Machine-learning estimates, not calculations

According to surrogate r2SCAN+rVV10, Pm-3m HoRh(100) on Fm-3m Pd(111) has an interface separation energy of 4.33 J/m².
According to surrogate r2SCAN+rVV10, Pnma PtSi(101) on R-3m RbTmS2(10-14) (remark: this method failed a lab check: work of separation) has an interface separation energy of 1.06 J/m².
At the surrogate r2SCAN+rVV10 level, Ni(111) bonded to LaAlO3(10−10) (remark: this method failed a lab check: a work of adhesion's change between two substrates) shows a work of interfacial separation per unit area of 1.34 J/m².
At the surrogate r2SCAN+rVV10 level, Cmcm TaB(010) on P42/mnm MgF2(110) (remark: this method failed a lab check: work of separation) shows an interface separation energy of 1.36 J/m².
According to surrogate r2SCAN+rVV10, Fm-3m Pd(110) on Cmcm TiSi2(021) has an interface separation energy of 4.65 J/m².
According to surrogate r2SCAN+rVV10, a monoclinic Pd7Se2(001)/PbFCl-type CaHBr(001) junction (remark: this method failed a lab check: work of separation) has an interface separation energy of 0.42 J/m².
At the surrogate r2SCAN+rVV10 level, a rutile IrO2(110)/cubic MgSe2(100) junction (remark: this method failed a lab check: work of separation) shows an interface separation energy of 1.96 J/m².
According to surrogate r2SCAN+rVV10, P4/mmm Ba2Nb5O9(001) on I4/mcm TlInTe2(110) (remark: this method failed a lab check: work of separation) has an interface separation energy of 0.96 J/m².
At the surrogate r2SCAN+rVV10 level, an orthorhombic Sr2Ge(001)/hexagonal ZnO(10-10) junction shows an interface separation energy of 1.53 J/m².
According to surrogate r2SCAN+rVV10, a cubic CdSe(110)/rhombohedral RbSmSe2(0001) junction has an interface separation energy of 0.25 J/m².
According to surrogate r2SCAN+rVV10, a tetragonal Cu2ZnGeS4(110)/cubic Cs2GeF6(110) junction has an interface separation energy of 0.21 J/m².
At the surrogate r2SCAN+rVV10 level, Pm-3m VTc(100) on Fm-3m TiN(100) shows an interface separation energy of 5.33 J/m².
At the surrogate r2SCAN+rVV10 level, a rhombohedral LaCuO3(10-14)/orthorhombic SiS2(110) junction (remark: this method failed a lab check: work of separation) shows an interface separation energy of 0.24 J/m².
According to surrogate r2SCAN+rVV10, a triclinic HfZrO4(001) [baddeleyite (001)]/trigonal SrMg2As2(0001) junction has an interface separation energy of 1.6 J/m².
At the surrogate r2SCAN+rVV10 level, a cubic SrO(100)/hexagonal LiO(0001) junction shows an interface separation energy of 1.15 J/m².
According to surrogate r2SCAN+rVV10, a cubic VN(100)/hexagonal CdS(10-10) junction (remark: this method failed a lab check: work of separation) has an interface separation energy of 0.65 J/m².
At the surrogate r2SCAN+rVV10 level, Immm Rb2PtS2(011) on R-3m RbHoSe2(10-14) shows an interface separation energy of 0.36 J/m².
According to surrogate r2SCAN+rVV10, a fcc Ni(100)/pyrochlore Bi2Ru2O7(111) junction has an interface separation energy of 2.58 J/m².
At the surrogate r2SCAN+rVV10 level, a matlockite-type PbBrF(001)/TiO2(101) (P42/mnm) junction shows an interface separation energy of 0.27 J/m².
According to surrogate r2SCAN+rVV10, Cmcm ScGe(001) on Pm-3m MgAu(110) has an interface separation energy of 1.63 J/m².
At the surrogate r2SCAN+rVV10 level, a fcc Cu(110)/hexagonal NiSb(10-10) junction shows an interface separation energy of 1.92 J/m².
At the surrogate r2SCAN+rVV10 level, P-62m Pt2Ge(10-11) on Pnma NiSi(001) shows an interface separation energy of 3.06 J/m².
According to surrogate r2SCAN+rVV10, Rh(111) on ZrC(001) (rock salt structure) (remark: this method has passed no lab check, and failed one on pairs that react) has a work of interfacial separation per unit area of 3.66 J/m².
According to surrogate r2SCAN+rVV10, a cubic TmAu(100)/orthorhombic Y3Ge5(011) junction has an interface separation energy of 2.54 J/m².
According to surrogate r2SCAN+rVV10, a MoSi2-type TaNi2(001)/tetragonal CuInS2(110) junction (remark: this method failed a lab check: work of separation) has an interface separation energy of 2.32 J/m².
At the surrogate r2SCAN+rVV10 level, a cubic Ti2C(100)/pyrite-type RuSe2(100) junction (remark: this method failed a lab check: work of separation) shows an interface separation energy of 2.54 J/m².
According to surrogate r2SCAN+rVV10, Mo(110) on WC-ended W2C(110) (ζ-Fe2N structure) (remark: this method has passed no lab check, and failed one on pairs that react) has a work of interfacial separation per unit area of 5.2 J/m².
According to surrogate r2SCAN+rVV10, a monoclinic Ni3Sn4(001)/trigonal SiTe2(0001) junction has an interface separation energy of 0.99 J/m².
At the surrogate r2SCAN+rVV10 level, a cubic LuMg(100)/orthorhombic CuTe(001) junction shows an interface separation energy of 2.22 J/m².
According to surrogate r2SCAN+rVV10, an orthorhombic Si2CN4(100)/rock-salt NaI(100) junction has an interface separation energy of 0.48 J/m².
According to surrogate r2SCAN+rVV10, a cubic ZnSe(111)B/trigonal SrMg2Sb2(0001) junction has an interface separation energy of 1.06 J/m².
At the surrogate r2SCAN+rVV10 level, Al(001) bonded to zinc blende-structured BN(110) (remark: this method failed its lab check) shows a work of interfacial separation per unit area of 1.18 J/m².